Properties predicted by machine learning for materials that may not exist (not first-principles results)

Calculations on the amorphous Zr0.8Ca0.2O1.8–4H-SiC interface with ML-r2SCAN with hybrid band edges (remark: a learned potential made the glass; this method failed a lab check) yield an electron tunneling barrier of 0.3 eV.